Machine-learning estimates, not calculations

4H-silicon carbide (#186), titanium interstitial migration, q = +1 | estimated HSE06 | migration barrier 3.08 eV
monoclinic hafnium oxide (#14), iron interstitial migration, q = +3 | surrogate r²SCAN | migration barrier 3.34 eV
α-quartz silica (#154), Mg_Si–Sb_Si pair | ML-estimated HSE06 | binding energy (positive if they attract) (Mg_Si(+1) + Sb_Si(+1) → Mg_Si–Sb_Si(+2)) 0.26 eV
monoclinic zirconia (#14), In_Zr–Si_O pair | estimated HSE06 | binding energy (positive if they attract) (In_Zr(-1) + Si_O(-2) → In_Zr–Si_O(-3)) 0.17 eV